Formula  Theory  Remark  Electron Schottky barrier [eV]
Bi₂Te₃ monolayer/VTe₂ interface  ML-r2SCAN+rVV10 with HSE06 band edges  this method failed a lab check  -0.2
MoSe₂ monolayer/Ir(100) interface  ML-r2SCAN+rVV10 with HSE06 band edges  this method failed a lab check  0.9
PtS₂ monolayer/TaSe₂ interface  ML-r2SCAN+rVV10 with HSE06 band edges  this method failed a lab check  1.3
ZrNCl monolayer/Ti₃C₂Cl₂ interface  ML-r2SCAN+rVV10 with HSE06 band edges  this method failed a lab check  0.2
BiOI monolayer/Rh(111) interface  ML-r2SCAN+rVV10 with HSE06 band edges  this method failed a lab check  -0.4
α-In₂Se₃ monolayer (tetrahedral In down)/As(01-12) interface  ML-r2SCAN+rVV10 with HSE06 band edges  this method failed a lab check  0.5
PtTe₂ monolayer/ZrSiSe interface  ML-r2SCAN+rVV10 with HSE06 band edges  this method failed a lab check  0.9
monolayer PtTe2 on AuAl2(111)  ML-r2SCAN+rVV10 with HSE06 band edges  this method failed a lab check  0.8
GaTe monolayer/ZrSiSe interface  ML-r2SCAN+rVV10 with HSE06 band edges  this method failed a lab check  1.3
WSSe monolayer (S side down)/Ru(10-10) interface  ML-r2SCAN+rVV10 with HSE06 band edges  this method failed a lab check  0.7
BiOI monolayer/Rh(110) interface  ML-r2SCAN+rVV10 with HSE06 band edges  this method failed a lab check  -0.4
monolayer ZrNCl on NbS2  ML-r2SCAN+rVV10 with HSE06 band edges  this method failed a lab check  1.7
SnS₂ monolayer/TaSe₂ interface  ML-r2SCAN+rVV10 with HSE06 band edges  this method failed a lab check  0.7
ZrSe₂ monolayer/Nb₂CS₂ interface  ML-r2SCAN+rVV10 with HSE06 band edges  this method failed a lab check  0.7
monolayer MoSi2N4 on RhTe2  ML-r2SCAN+rVV10 with HSE06 band edges  this method failed a lab check  1.4
InSe monolayer/Cu₃Au(111) interface  ML-r2SCAN+rVV10 with HSE06 band edges  this method failed a lab check  0.3
WS₂ monolayer/VTe₂ interface  ML-r2SCAN+rVV10 with HSE06 band edges  this method failed a lab check  1.1
Bi₂Se₃ monolayer/NbC(100) interface  ML-r2SCAN+rVV10 with HSE06 band edges  this method failed a lab check  -0.9
SnSe₂ monolayer/V(110) interface  ML-r2SCAN+rVV10 with HSE06 band edges  this method failed a lab check  0.6
monolayer α-In2Se3 (tetrahedral In down) on graphite  ML-r2SCAN+rVV10 with HSE06 band edges  this method failed a lab check  0.5
BiOI monolayer/W(110) interface  ML-r2SCAN+rVV10 with HSE06 band edges  this method failed a lab check  -0.6
PbI₂ monolayer/TaN(100) interface  ML-r2SCAN+rVV10 with HSE06 band edges  this method failed a lab check  0.5
WSi₂N₄ monolayer/TiC(100) interface  ML-r2SCAN+rVV10 with HSE06 band edges  this method failed a lab check  1.4
GaS monolayer/Ga(010) interface  ML-r2SCAN+rVV10 with HSE06 band edges  this method failed a lab check  0.9
ZrS₃ monolayer/Mg(0001) interface  ML-r2SCAN+rVV10 with HSE06 band edges  this method failed a lab check  0.0
PbI₂ monolayer/Ta₂Se interface  ML-r2SCAN+rVV10 with HSE06 band edges  this method failed a lab check  -0.3
WSi₂N₄ monolayer/Ag(100) interface  ML-r2SCAN+rVV10 with HSE06 band edges  this method failed a lab check  0.6
MoSe₂ monolayer/Mo(110) interface  ML-r2SCAN+rVV10 with HSE06 band edges  this method failed a lab check  0.8
SnS₂ monolayer/1T-TaSe₂ interface  ML-r2SCAN+rVV10 with HSE06 band edges  this method failed a lab check  0.3
MoSi₂N₄ monolayer/TiC(100) interface  ML-r2SCAN+rVV10 with HSE06 band edges  this method failed a lab check  0.8
ZrSe₂ monolayer/ZrSiTe interface  ML-r2SCAN+rVV10 with HSE06 band edges  this method failed a lab check  0.3
TiS₃ monolayer/AuAl₂(111) interface  ML-r2SCAN+rVV10 with HSE06 band edges  this method failed a lab check  0.1